# Values estimated by a neural network for possibly hypothetical materials

When a film of ScH2 on O-terminated diamond (001) is calculated with ML-r2SCAN meta-GGA, the interfacial energy is -6.3 J/m2.